Machine-learned estimates follow: all values approximate what the named method would give, and none is a calculation or measurement. Some random noise has been added.

Here the binding energy (separated minus paired, all defects neutral) for the 1NN complex of interstitial Pd with an extra Co atom between lattice sites in zinc-blende InP is given by ML-HSE06 as 1.3 eV.
For substitutional C on the Zr site as a nearest neighbour of the Se-on-O substitution in Hf0.5Zr0.5O2 in hafnia's polar orthorhombic form, with Hf and Zr in alternate (001) planes, the pair binding energy (neutral charge states, negative if unbound) at the ML-HSE06 level of theory is about 1.3 eV.
As for the 1NN complex of an extra H atom between lattice sites with Nb at an interstitial site in TiO2 (I41/amd), the binding energy (energy released when two neutral defects form a neutral pair) with ML-HSE06 comes out at about -0.2 eV.
System: the 1NN complex of the Ni_i defect with the Br-on-O substitution in Sc2O3 (Ia-3) (remark: all defects neutral); functional: ML-HSE06; defect-defect binding energy: about 0.0 eV.
Density functional theory with ML-HSE06 puts the binding energy (cost of moving the two defects far apart, all species neutral) for a complex of an interstitial C atom and a single Zn atom replacing Al at nearest-neighbour separation in AlN at 2.52 eV.
Within ML-HSE06, the neutral-pair binding energy (positive when the pair is more stable than its separate neutral parts) for interstitial Au and substitutional C on the O site side by side in GeO2 (P42/mnm) comes to 1.83 eV.
For a complex of an extra Sc atom between lattice sites and Fe on the B sublattice at nearest-neighbour separation in bulk hexagonal BN, the binding energy (separated minus paired, all defects neutral) expected from ML-HSE06 is about 3.69 eV.
